Surrogate-model predictions

theta-Al$_{2}$O$_{3}$, ($\mathrm{Cd_{Al}}$–$\mathrm{C_{O}}$) defect complex; estimated HSE06; binding energy (positive if they attract) (C_O(+4) + Cd_Al(+1) → C_O–Cd_Al(+5)): 3.02 eV
wurtzite AlN, migration of the Ar interstitial, charge state 0; ML-estimated r²SCAN; migration barrier: 0.89 eV
hexagonal La$_{2}$O$_{3}$ in P$\bar{3}$m1, trigonal, ($\mathrm{Sr_{La}}$–$\mathrm{In_{La}}$) defect complex; estimated HSE06; binding energy (positive if they attract) (In_La(0) + Sr_La(-1) → In_La–Sr_La(-1)): 0.13 eV
4H-SiC in P63mc, N on Si's site next to O on C's site; surrogate HSE06; binding energy (positive if they attract) (between neutral defects): 3.01 eV
monoclinic HfO2 in P21/c, Li on Hf's site next to Y on Hf's site; surrogate HSE06; binding energy (positive if they attract) (Li_Hf(0) + Y_Hf(-1) → Li_Hf–Y_Hf(-1)): 0.58 eV
monoclinic ZrO$_{2}$, ($\mathrm{V_{Zr}}$–$\mathrm{Mg_{Zr}}$) defect complex; ML-predicted HSE06 (remark: shallow levels aren't counted); transition level below conduction band (-4/-6): 2.59 eV
wurtzite GaN in P6$_{3}$mc, hexagonal, ($\mathrm{Fe_{i}}$–$\mathrm{Cl_{i}}$) defect complex; ML-predicted HSE06; binding energy (positive if they attract) (Cl_i(-1) + Fe_i(+1) → Cl_i–Fe_i(0)): 1.13 eV
C-type Sc2O3, Na on Sc's site next to Zn on Sc's site; ML-HSE06; binding energy (positive if they attract) (Na_Sc(-2) + Zn_Sc(-1) → Na_Sc–Zn_Sc(-3)): -0.33 eV